{"compound": "trigonal Mo4Ga2O9", "space_group": "P-3, no. 147", "method": "ML-r²SCAN+U", "estimated band gap [eV]": 3.02}
{"compound": "cubic Ga8Co5", "space_group": "I-43m, no. 217", "method": "ML-r²SCAN", "estimated band gap [eV]": 0.00}
{"compound": "BeAl2GeN4", "space_group": "I-4", "method": "ML-r²SCAN+rVV10", "estimated band gap [eV]": 3.94}
{"compound": "rhombohedral Bi2Nb8MnTi", "space_group": "R3, no. 146", "method": "ML-r²SCAN", "estimated band gap [eV]": 0.00}